Calculated results with some random noise added

According to approximate HSE06, C on B's site next to interstitial H in BN (space group F-43m) has a (0/+) level relative to the valence band maximum of 2.38 eV. According to approximate HSE06, Ni migration by the vacancy mechanism in BeO (space group P63mc) (wurtzite, on Be's site, paired with a vacancy of Be, charge -2, unpaired electrons: 2) has a 2D migration barrier in the (0 0 1) plane of 2.03 eV. According to approximate HSE06, C on O's site next to La on Hf's site in monoclinic HfO2 (space group P21/c) has a (0/2+) level relative to the valence band maximum of 3.11 eV. At the approximate HSE06 level, the titanium-vacancy pair (Ti_Hf–V_Hf) in hafnon (HfSiO4) (remark: the host may rearrange around Ti_Hf–v_Hf(+2); the host may rearrange around v_Hf(+2)) shows a binding energy ((Ti_Hf-V_Hf)^{2+} from Ti_Hf^{0} + V_Hf^{2+}, isolated defects minus complex) of 0.92 eV. At the approximate HSE06 level, Na on Ca's site next to a vacancy of F in CaF2 (space group Fm-3m) shows a (-/0) level relative to the valence band maximum of 8.35 eV. At the approximate HSE06 level, the indium-lithium pair (In_Ga–Li_Ga) in monoclinic Ga2O3 (remark: the host may rearrange around In_Ga–Li_Ga(+1)) shows a binding energy ((In_Ga-Li_Ga)^{+} from In_Ga^{0} + Li_Ga^{+}, isolated defects minus complex) of -0.1 eV. According to approximate HSE06, Si on In's site next to a vacancy of P in zinc-blende InP (space group F-43m) has a binding energy (neutral pair from neutral constituents, isolated defects minus complex) of 0.61 eV. At the approximate HSE06 level, the tungsten-oxygen pair (W_In–O_i) in InGaZnO4 (space group P2/m) (alloy with ordered site occupancy) shows a binding energy ((W_In-O_i)^{+} from W_In^{+} + O_i^{0}, isolated defects minus complex) of 2.32 eV. According to approximate HSE06, the silver-hydrogen pair (Ag_Si–H_i) in diamond cubic Si (space group Fd-3m) has a (0/+) level's depth below the conduction band minimum of 0.92 eV. At the approximate HSE06 level, the vacancy-hydrogen pair (V_Ge–H_i) in alpha-quartz GeO2 (space group P3121) (remark: v_Ge–H_i can rearrange into a lower defect; v_Ge can rearrange into a lower defect) shows a binding energy ((V_Ge-H_i)^{-} from V_Ge^{2-} + H_i^{+}, isolated defects minus complex) of 3.12 eV. According to approximate HSE06, C on Si's site next to Ge on Si's site in 4H-SiC (space group P63mc) has a binding energy ((C_Si-Ge_Si)^{0} from C_Si^{0} + Ge_Si^{0}, isolated defects minus complex) of 0.22 eV. According to approximate HSE06, the nitrogen-zirconium pair (N_O–Zr_In) in bixbyite In2O3 (space group Ia-3) has a (0/2+) level's depth below the conduction band minimum of 1.41 eV. At the approximate HSE06 level, the strontium-vacancy pair (Sr_La–V_O) in hexagonal La2O3 shows a (-/0) level relative to the valence band maximum of 4.36 eV. According to approximate HSE06, the carbon-zirconium pair (C_O–Zr_Al) in α-Al2O3 (remark: C_O–Zr_Al(+7) has rearranged away from the named sites; C_O–Zr_Al(+7) may not be converged; the host may rearrange around C_O–Zr_Al(+7); C_O(+6) may not be converged) has a binding energy ((C_O-Zr_Al)^{7+} from C_O^{6+} + Zr_Al^{+}, isolated defects minus complex) of -2.66 eV. According to approximate HSE06, the nitrogen-tantalum pair (N_O–Ta_Hf) in ordered Hf0.5Zr0.5O2 (space group Pc) (alloy with ordered site occupancy) has a binding energy ((N_O-Ta_Hf)^{3+} from N_O^{2+} + Ta_Hf^{+}, isolated defects minus complex) of -0.24 eV. According to approximate HSE06, the arsenic-carbon pair (As_C–C_i) in C (space group Fd-3m) has a (-/0) level relative to the valence band maximum of 3.87 eV. According to approximate HSE06, hafnium interstitial migration in rutile SnO2 (q=+4) has a migration barrier along [0 0 1] of 1.9 eV. At the approximate HSE06 level, the yttrium-nitrogen pair (Y_Al–N_i) in wurtzite AlN shows a binding energy (Fermi level in the middle of the gap, isolated defects minus complex) of 0.54 eV. At the approximate r²SCAN level, diffusion of the Au_Ta-V_Ta complex in bcc Ta shows a 3D migration barrier of 1.47 eV. At the approximate HSE06 level, the lanthanum-yttrium pair (La_Zr–Y_Zr) in baddeleyite (ZrO2) shows a binding energy (neutral pair from neutral constituents, isolated defects minus complex) of 0.71 eV. According to approximate HSE06, the carbon-carbon pair (C_N–C_N) in sinoite (Si2N2O) has a binding energy ((C_N-C_N)^{2-} from C_N^{-} + C_N^{-}, isolated defects minus complex) of -1.08 eV. According to approximate r²SCAN, diffusion of the Cu_Ni-V_Ni complex in fluorite-type NiSi2 (remark: In r2SCAN the search met a form with two or more host atoms on other elements' sites, 2.9 eV under the path's top) has a 3D migration barrier of 3.69 eV. According to approximate HSE06, Al on Si's site next to a vacancy of N in β-Si3N4 (space group P63/m) (remark: at or just beyond a band edge in HSE06) has a (3-/2-) level relative to the valence band maximum of 6.34 eV. According to approximate r²SCAN, diffusion of the Te_As-V_As complex in zinc-blende GaAs (q=+2) (remark: The guest and the vacancy have formal charges of one sign, so they may repel, and be kept together only by the definition; The lowest form's or the saddle's largest moves, in the smaller cell and then in HSE06, add up to over 0.8 Å, so HSE06's value is less sure) has a 3D migration barrier of 2.92 eV. At the approximate r²SCAN level, magnesium interstitial migration in zinc-blende BAs (q=+2) shows a 3D migration barrier of 1.99 eV. According to approximate HSE06, the aluminum-hydrogen pair (Al_Ge–H_i) in Ge-I has a binding energy (neutral pair from neutral constituents, isolated defects minus complex) of 1.5 eV. According to approximate r²SCAN, diffusion of the Cr_Ta-V_Ta complex in rock-salt TaC (remark: The lowest form has the vacancy as far from the guest as the definition allows, so they may repel, and be kept together only by the definition) has a 3D migration barrier of 4.73 eV. According to approximate HSE06, diffusion of the S_O-V_O complex in zircon-type ZrSiO4 (q=+2) has a 3D migration barrier of 2.5 eV. According to approximate HSE06, the phosphorus-phosphorus pair (P_Ge–P_Si) in zinc-blende Si0.5Ge0.5 (alloy with ordered site occupancy) (remark: P_Ge–P_Si can rearrange into a lower defect) has a (0/+) level relative to the valence band maximum of 0.33 eV. According to approximate HSE06, the silver-silicon pair (Ag_Zn–Si_Zn) in wurtzite ZnO has a binding energy ((Ag_Zn-Si_Zn)^{+} from Ag_Zn^{-} + Si_Zn^{2+}, isolated defects minus complex) of 0.88 eV. At the approximate HSE06 level, the nitrogen-vacancy pair (N_O–V_Mg) in B1 MgO (remark: N_O–v_Mg can rearrange into a lower defect) shows a (3-/2-) level relative to the valence band maximum of 4.64 eV. At the approximate HSE06 level, the arsenic-phosphorus pair (As_Si–P_Si) in alpha-quartz SiO2 (remark: the host may rearrange around As_Si–P_Si(-2)) shows a binding energy (Fermi level at the conduction band minimum, isolated defects minus complex) of 0.39 eV.